Machine-learning estimates, not calculations

Calculations on Im-3m Nb(100) on P63/mmc Be(0001) with ML-estimated r²SCAN+rVV10 yield an interface separation energy of 3.53 J m⁻².

With ML-estimated r²SCAN+rVV10, we obtain for I41/amd ThSiO4(100) on Aea2 Si2CN4(100) an interface separation energy of 0.85 J m⁻².

With ML-estimated r²SCAN+rVV10, we obtain for the ZrSiO$_{4}$(110) (I4$_{1}$/amd)/TbPO$_{4}$(110) (I4$_{1}$/amd) interface an interface separation energy of 1.44 J m⁻².

With ML-estimated r²SCAN+rVV10, we obtain for Fm-3m Na2Te(110) on P4mm BaTiO3(110) an interface separation energy of 0.93 J m⁻².